Estimates, from a fitted model

For each compound: ML-estimated bulk modulus B [GPa]; ML-estimated formation enthalpy [eV/atom]; ML-estimated thermal conductivity [W m⁻¹ K⁻¹]
AgN5Na3O11 is 23, -0.67, 1.26
NaNbTeO5 is 50, -2.11, 1.47
Sr5Ti3Ga4O17 is 150, -3.03, 3.32
Br6Pb4S is 23, -0.88, 0.378
Li(FeP3)4 is 140, -0.46, 10.0
Ni2.43Co0.47Ca0.12Ga1.584Sc0.396Si3O12 is 180, -2.47, 4.00
Rh2Te3O12 is 140, -1.02, 11.0
SrH2SO5 is 47, -1.98, 1.35